Surrogate-model predictions (not simulated directly)

## CaInAlS4 (Cmcm, No. 63)
ML-r2SCAN shifted to the HSE06 gap results
direct absorption edge (α = 1 μm⁻¹): 3.0 eV

## Ba2PdPt3Ge4 (P-4m2)
ML-r2SCAN meta-GGA results
ΔEf with SOC: -0.8 eV atom⁻¹

## Na3CeTe (P21/m, No. 11)
ML-r2SCAN+rVV10 results
reflectivity at 450 nm: 34 %

## CaNiC2 (Amm2, No. 38)
ML-r2SCAN meta-GGA results
C11: 199 GPa